Estimated by a model fitted to DFT

R-3m KLaTe2(10-14) on Pa-3 PtP2(110) | surrogate r2SCAN+rVV10 | work of separation 0.72 J/m2
tetragonal Hf2Ge(101) deposited on hexagonal HfB2(11-20) | surrogate r2SCAN+rVV10 | work of separation 3.8 J/m2
Ibam Ti6Ge5(010) on P63/mmc Ho(0001) | surrogate r2SCAN+rVV10 | work of separation 2.97 J/m2
Pd(001) on Sc-ended ScB2(11−21) (aluminium diboride structure) | surrogate r2SCAN+rVV10 (remark: this method has passed no lab check, and failed one on pairs that react) | work of separation 3.87 J/m2
Zn(0001)/Nb2C(01−12) (anti-CdI2 type) interface | surrogate r2SCAN+rVV10 (remark: this method has passed no lab check, and failed one on pairs that react) | work of separation 2.85 J/m2
Fd-3m LuRh2(111) on I4/mmm In(101) | surrogate r2SCAN+rVV10 | work of separation 2.72 J/m2
Cmcm Pd3S(110) on P63/mmc AuSn(0001) | surrogate r2SCAN+rVV10 | work of separation 2.43 J/m2
R-3m Bi(0001) on P63/m Nb3S4(10-10) | surrogate r2SCAN+rVV10 | work of separation 0.96 J/m2